Estimated by a model fitted to DFT

We ran estimated DFT-HSE06 on the Se_O–Ca_Y pair in cubic Y2O3 (Ia-3) and found that its E_b (Ca_Y^0 + Se_O^4+ -> (Ca_Y-Se_O)^4+, energy released on pairing) is 1.6 eV.
We ran estimated DFT-HSE06 on Mo on Hf's site next to a vacancy of Hf in HfO2 (Pca21) and found that its E_b (Fermi level at the host's own trapped hole's level, energy released on pairing) is 0.18 eV.